Estimated by a model fitted to DFT

| compound | functional | remark | work of separation [J/m^2] |
|---|---|---|---|
| WC (112̄0) [P6̄m2] on GaAs (110) [F4̄3m] | ML-predicted r²SCAN+rVV10 | this method failed a lab check: work of separation | 2.1 |
| Ir (111) [Fm3̄m] on ZnV₂O₆ (001) [C2/m] | ML-predicted r²SCAN+rVV10 | this method failed a lab check: work of separation | 1.3 |